Neural-network predictions for possibly hypothetical materials (not calculations).

ML-r²SCAN+U run on SrPaP₂O₈ (C2/m, no. 12), temp. 300 K finished: lattice thermal conductivity without isotope scattering = 2.13 W/(m·K)
ML-r²SCAN run on SbO2 (C2), at 300 K finished: lattice thermal conductivity without isotope scattering = 5.9 W/(m·K)
ML-r²SCAN run on SbO₅As (P4/n, no. 85) finished: isotropic average of the lattice thermal conductivity tensor at room temperature without isotopic disorder (phonon Boltzmann equation, r2SCAN meta-GGA) = 10.4 W/(m·K)
ML-r²SCAN run on Na₂SiSe₃ (Cmc2₁, no. 36) finished: isotropic average of the lattice thermal conductivity tensor at room temperature without isotopic disorder (phonon Boltzmann equation, r2SCAN meta-GGA) = 0.86 W/(m·K)
ML-r²SCAN run on Al₅Y₃O₁₂ (P1̄, no. 2), temp. 300 K finished: lattice thermal conductivity without isotope scattering = 9.0 W/(m·K)
ML-r²SCAN run on Ca3Al2O6 (Immm), at 300 K finished: lattice thermal conductivity without isotope scattering = 6.5 W/(m·K)
ML-r²SCAN run on W₂HgSe₂S₂ (P3̄m1, no. 164), temp. 300 K finished: lattice thermal conductivity without isotope scattering = 16.5 W/(m·K)
ML-r²SCAN+U run on ZnMgSi₂O₆ (C2/c, no. 15), temp. 300 K finished: lattice thermal conductivity without isotope scattering = 6.6 W/(m·K)
ML-r²SCAN+U run on Tc₂FeO₅ (P1̄, no. 2), temp. 300 K finished: lattice thermal conductivity without isotope scattering = 8.1 W/(m·K)
ML-r²SCAN+rVV10 run on C14H13NO3S (P-1) finished: isotropic average of the lattice thermal conductivity tensor at room temperature without isotopic disorder (phonon Boltzmann equation, r2SCAN meta-GGA) = 1.53 W/(m·K)
ML-r²SCAN run on ZnBeS2 (I-42d), temperature: 300 finished: isotropic average of the lattice thermal conductivity tensor at room temperature without isotopic disorder (phonon Boltzmann equation, r2SCAN meta-GGA) = 22.3 W/(m·K)
ML-r²SCAN run on AgLuTe₂ (P3̄m1, no. 164) finished: isotropic average of the lattice thermal conductivity tensor at room temperature without isotopic disorder (phonon Boltzmann equation, r2SCAN meta-GGA) = 0.82 W/(m·K)
ML-r²SCAN+rVV10 run on Ba₄SiSb₄ (P4̄3n, no. 218) finished: isotropic average of the lattice thermal conductivity tensor at room temperature without isotopic disorder (phonon Boltzmann equation, r2SCAN meta-GGA) = 1.33 W/(m·K)
ML-r²SCAN run on NaPaN2 (I41/amd), at 300 K finished: lattice thermal conductivity without isotope scattering = 8.7 W/(m·K)
ML-r²SCAN run on ZnCu₂SiS₄ (I4̄2m, no. 121) finished: isotropic average of the lattice thermal conductivity tensor at room temperature without isotopic disorder (phonon Boltzmann equation, r2SCAN meta-GGA) = 7.8 W/(m·K)
ML-r²SCAN run on Al₂Au₂SrBa₂O₅ (I2₁2₁2₁, no. 24), temperature: 300 finished: isotropic average of the lattice thermal conductivity tensor at room temperature without isotopic disorder (phonon Boltzmann equation, r2SCAN meta-GGA) = 0.90 W/(m·K)